Estimates, from a fitted model

For each compound: ML-estimated lattice constant a [Å]; ML-estimated thermal conductivity [W/(m K)]; ML-estimated shear modulus [GPa]
CeP4O12 (P42/n) = 9.86, 4.06, 28.8
CoGa8Mn2 (P4/mmm) = 5.569, 11.5, 65
LiMgAlPt (F-43m) = 6.44, 88, 45.4
CsNi2S2 (I4/mmm) = 3.963, 3.74, 18.3
Cs2Mo9Se11 (R-3c) = 9.85, 1.38, 17.5
K9BiS6O24 (Pm-3m) = 9.01, 1.22, 16.1
SmB2Co2C (I4/mmm) = 3.597, 22.6, 84
Sc2Re3Sn4 (P4_12_12) = 8.24, 3.34, 67
SrAlCl4 (P6/mmm) = 8.15, 1.08, 9.8
Ag3IO (Pm-3m) = 5.790, 0.496, 13.9
SmFe9Ge2 (I4_1/amd) = 7.83, 7.8, 61
Sr2TePb3O9 (P6_3/mmc) = 6.70, 0.97, 44.6
Sr3PtBi5 (P6_3/mcm) = 10.34, 6.6, 17.4
SnBiTe3 (R-3) = 5.995, 0.65, 15.6
TiTl2Te3O9 (P63/m) = 9.17, 0.81, 22.6
Y0.7896Cd0.3384Mn2 (R3m) = 8.44, 2.95, 44.1
K2ScTi4O10F (I4/m) = 9.75, 1.64, 56
MnBa6O8 (Fm-3m) = 10.14, 1.25, 39.6
CeNi4As12 (Im-3) = 8.53, 5.1, 63
BaAg2C2 (I4/mmm) = 4.457, 3.83, 22.3
Al0.7764Ga0.0496In0.17Fe0.004N (P6_3mc) = 3.481, 14.0, 106
FeI6KZn (P4_2/mnm) = 8.16, 0.77, 5.7
Ce4NiAl6Ge6 (Im-3m) = 5.506, 8.4, 46.1
Sc0.91Li0.09 (P6_3/mmc) = 7.46, 11.2, 28.6
Cs4SrSe3O12 (Im-3m) = 7.58, 0.96, 14.0
YCd3P3 (P6_3/mmc) = 4.186, 3.12, 35.1
Hf3FeS6 (P6322) = 6.66, 1.77, 47.0
CdNi10P3 (P-3m1) = 7.17, 17.8, 65
NbOs2Si2 (I4/mmm) = 5.575, 13.5, 108
V2Ce3As6 (I4/mmm) = 4.809, 2.28, 48.0
MoTe0.8Se1.2 (P6_3/mmc) = 3.347, 17.3, 31.9
Pb0.87Sn0.13O (Fm-3m) = 7.97, 1.44, 17.6